## HfO$_2$(010) (Pbca)/Rb$_2$TeCl$_6$(100) interface
ML-r²SCAN+rVV10 results
remark: this method failed a lab check
work of separation (WoS): 0.5 J m-2

## TmMg(100)/trigonal SiO$_2$(10-11) interface, coincidence cell 2
ML-r²SCAN+rVV10 results
remark: this method failed a lab check
work of separation (WoS): 3.3 J m-2